Surrogate-model predictions

When cubic TaC(100)/NaCl-type GdSb(100) is calculated with ML-predicted r²SCAN+rVV10, the interfacial work of separation is 1.75 J m-2.